Surrogate-model predictions

diamond-cubic Ge in Fd-3m, complex of N at a substitutional site and Li at a substitutional site (NGe–LiGe); ML-estimated HSE06 (remark: shallow levels aren't counted); transition level ε(-2/0) measured from the VBM: 0.3 eV
Si-I, complex of N at an interstitial site and Cu at an interstitial site (N(i)–Cu(i)); surrogate HSE06 (remark: shallow levels aren't counted); transition level ε(0/+1) measured from the VBM: 0.14 eV